ML estimates for materials that may not exist:

Formula & Functional & Interfacial energy per unit area (γ$_{int}$) [J/m^2] \\
\hline
HfRh3 on AlGaN2(0001) & ML-r2SCAN & 1.43 \\
Ti$_2$N/GaN(10-10) & ML-r2SCAN & 0.06 \\
Ti3SiC2 on CdZnTe2(001) & ML-r2SCAN & -0.82 \\
Zr2Pd on Ge(111) & ML-r2SCAN & -0.52 \\